# Learned estimates of DFT results for known or invented materials

Crystal, Symmetry, Case, Method, Average electron effective mass [m_0]
orthorhombic VRb2CsTe4, "P212121, orthorhombic", -, ML-r2SCAN+rVV10, 2.38
KBaY(BO3)2, R3m, -, ML-r2SCAN meta-GGA, 0.59
rhombohedral ZrMgN2, "R3m, rhombohedral", -, ML-r2SCAN meta-GGA, 0.56
monoclinic In3CuSe2S2, "Pm, monoclinic", carriers: electrons, "ML-HSE06 with spin-orbit coupling where it matters, over all directions", 0.154
orthorhombic BaGeN2, "Pbca, orthorhombic", -, ML-r2SCAN meta-GGA, 0.45
Zn2TiO4, R-3, -, "ML-HSE06 with spin-orbit coupling where it matters, over all directions", 0.56
trigonal Mg2PbRb3F9, "P-3m1, trigonal", -, ML-r2SCAN meta-GGA, 1.36
monoclinic Cd3TeBr7, "Cm, monoclinic", -, ML-r2SCAN+U+rVV10, 4.4